# Values estimated by a neural network for possibly hypothetical materials (not calculations)

Compound, Theory, Remark, Result
single-layer WS2 covered by a-Hf0.8Al0.2O1.16N0.5, ML-r2SCAN with hybrid band edges, a learned potential made the glass; this method failed a lab check, conduction-band offset (Hf0.8Al0.2O1.16N0.5 minus WS2) 1.56 eV
SiGe3 covered by a-Ta0.8Si0.2O2.4, ML-r2SCAN with hybrid band edges, a learned potential made the glass; this method failed a lab check, conduction-band offset (Ta0.8Si0.2O2.4 minus SiGe3) 1.30 eV